Formula, Method, Unrelaxed work of separation [J/m²]
Pd(110)/1L-InSe junction, ML-r2SCAN+rVV10, 1.36
monolayer HfS2 on ZrN(100), ML-r2SCAN+rVV10, 1.74
Cd(101̄0)/1L-WS₂ junction, ML-r2SCAN+rVV10, 0.40
AuAl₂(111)/1L-ZrS₃ junction, ML-r2SCAN+rVV10, 1.83
monolayer SnS2 on Ag(110), ML-r2SCAN+rVV10, 0.93
Ir(110)/1L-ZrS₂ junction, ML-r2SCAN+rVV10, 2.36
Au(100)/1L-Bi₂Se₃ junction, ML-r2SCAN+rVV10, 0.76
NbN(100)/1L-BiOBr junction, ML-r2SCAN+rVV10, 0.69
Mg(101̄0)/1L-arsenene junction, ML-r2SCAN+rVV10, 0.53
1T-TaSe₂/1L-PbI₂ junction, ML-r2SCAN+rVV10, 0.21
TiN(100)/1L-PtSe₂ junction, ML-r2SCAN+rVV10, 1.02
Al(110)/1L-PdSe₂ junction, ML-r2SCAN+rVV10, 1.99
PtTe/1L-MoSSe (Se side down) junction, ML-r2SCAN+rVV10, 0.34
monolayer BiOCl on Rh(100), ML-r2SCAN+rVV10, 0.77
Y(101̄0)/1L-HfSe₂ junction, ML-r2SCAN+rVV10, 2.08
In(101)/1L-Bi₂Te₃ junction, ML-r2SCAN+rVV10, 0.46
HfTe₂/1L-SnO junction, ML-r2SCAN+rVV10, 0.20
monolayer antimonene on Ni(111), ML-r2SCAN+rVV10, 1.63
AuAl₂(111)/1L-WSSe (Se side down) junction, ML-r2SCAN+rVV10, 0.48
Ti₃C₂Cl₂/1L-HfS₂ junction, ML-r2SCAN+rVV10, 0.24
Rh(111)/1L-GaS junction, ML-r2SCAN+rVV10, 1.23
Ir(110)/1L-WSSe (S side down) junction, ML-r2SCAN+rVV10, 1.72
monolayer WSi2N4 on NiTe2, ML-r2SCAN+rVV10, 0.28
Rh(100)/1L-MoTe₂ junction, ML-r2SCAN+rVV10, 1.78